Values estimated by a neural network for real and hypothetical materials (not simulated directly):

MgIn₁₀O₁₆ (space group R3m) / ML-r2SCAN meta-GGA / elastic constant (C44) 51 GPa
Mn₃Ti(PGe₄)₄ (space group Pm) / ML-r2SCAN+U / elastic constant (C44) 51 GPa
SnCN₂ (space group P6₃/mmc) / ML-r2SCAN meta-GGA / elastic constant (C44) 8 GPa
MgIr₂Al (space group P4/mmm) / ML-r2SCAN meta-GGA / elastic constant (C44) 124 GPa